junction between silver antimonate and LaAlxIn1−xO3 (x = 0.75), coherently strained to (001)-oriented BaSnO3; an ML model of a dielectric-dependent hybrid+SOC (remark: this method failed a lab check); valence-band edge of AgSbO3 above that of LaAl0.75In0.25O3: 0.6 eV
junction between strontium hafnate and calcium stannate, coherently strained to (001)-oriented PbSnO3; an ML model of a dielectric-dependent hybrid+SOC (remark: this method failed a lab check); valence-band edge of SrHfO3 above that of CaSnO3: 0.2 eV
junction between β-AlInxGa1−xO3 (x = 0.25) and β-Ga2O3, coherently strained to (010)-oriented β-Al1.25Ga0.75O3; an ML model of a dielectric-dependent hybrid+SOC (remark: this method failed a lab check); valence-band edge of β-AlIn0.25Ga0.75O3 above that of β-Ga2O3: 0.0 eV
junction between NaTaxSb1−xO3 (x = 0.5) and YxBi1−xScO3 (x = 0.5), coherently strained to (001)-oriented SrTiO3; an ML model of a dielectric-dependent hybrid+SOC (remark: this method failed a lab check); valence-band edge of NaTa0.5Sb0.5O3 above that of Y0.5Bi0.5ScO3: -1.6 eV
Sr0.5Ca0.5SnO3/KTa0.5Nb0.5O3 on KNbO3(001); an ML model of a dielectric-dependent hybrid+SOC (remark: this method failed a lab check); valence-band edge of Sr0.5Ca0.5SnO3 above that of KTa0.5Nb0.5O3: -0.6 eV
β-AlGaO3/β-Al0.75Ga1.25O3 on β-Al0.75Ga1.25O3(001); an ML model of a dielectric-dependent hybrid+SOC (remark: this method failed a lab check); valence-band edge of β-AlGaO3 above that of β-Al0.75Ga1.25O3: -0.1 eV
junction between Sr0.5Ca0.5Zr0.75Hf0.25O3 and Sr0.5Pb0.5Hf0.5Ti0.5O3, coherently strained to (001)-oriented K0.5Na0.5NbO3; an ML model of a dielectric-dependent hybrid+SOC (remark: this method failed a lab check); valence-band edge of Sr0.5Ca0.5Zr0.75Hf0.25O3 above that of Sr0.5Pb0.5Hf0.5Ti0.5O3: -1.4 eV
Na0.5Ag0.5NbO3/AgTaO3 on SrTiO3(001); an ML model of a dielectric-dependent hybrid+SOC (remark: this method failed a lab check); valence-band edge of Na0.5Ag0.5NbO3 above that of AgTaO3: 0.2 eV
junction between calcium stannate and LaxBi1−xGaO3 (x = 0.5), coherently strained to (001)-oriented CaZr0.75Ti0.25O3; an ML model of a dielectric-dependent hybrid+SOC (remark: this method failed a lab check); valence-band edge of CaSnO3 above that of La0.5Bi0.5GaO3: -1.4 eV
PbTiO3/Ba0.5Ca0.5SnO3 on KNbO3(001); an ML model of a dielectric-dependent hybrid+SOC (remark: this method failed a lab check); valence-band edge of PbTiO3 above that of Ba0.5Ca0.5SnO3: 1.8 eV
junction between silver tantalate and LaAlxIn1−xO3 (x = 0.75), coherently strained to (001)-oriented BaSn0.75Ge0.25O3; an ML model of a dielectric-dependent hybrid+SOC (remark: this method failed a lab check); valence-band edge of AgTaO3 above that of LaAl0.75In0.25O3: 0.5 eV
junction between KxNa1−xNbO3 (x = 0.5) and KTaxNb1−xO3 (x = 0.75), coherently strained to (001)-oriented BaTiO3; an ML model of a dielectric-dependent hybrid+SOC (remark: this method failed a lab check); valence-band edge of K0.5Na0.5NbO3 above that of KTa0.75Nb0.25O3: 0.2 eV
NaNbO3/SrZrO3 on SrTi0.5Ge0.5O3(001); an ML model of a dielectric-dependent hybrid+SOC (remark: this method failed a lab check); valence-band edge of NaNbO3 above that of SrZrO3: 0.3 eV
junction between β-(InxGa1−x)2O3 (x = 0.125) and β-(AlxGa1−x)2O3 (x = 0.75), coherently strained to (010)-oriented β-Al1.5Ga0.5O3; an ML model of a dielectric-dependent hybrid+SOC (remark: this method failed a lab check); valence-band edge of β-In0.25Ga1.75O3 above that of β-Al1.5Ga0.5O3: 0.2 eV
junction between calcium zirconate and NaTaxNb1−xO3 (x = 0.25), coherently strained to (001)-oriented SrTiO3; an ML model of a dielectric-dependent hybrid+SOC (remark: this method failed a lab check); valence-band edge of CaZrO3 above that of NaTa0.25Nb0.75O3: -0.3 eV
junction between BaxSr1−xHfO3 (x = 0.5) and strontium hafnate, coherently strained to (001)-oriented Ba0.5Pb0.5TiO3; an ML model of a dielectric-dependent hybrid+SOC (remark: this method failed a lab check); valence-band edge of Ba0.5Sr0.5HfO3 above that of SrHfO3: 0.1 eV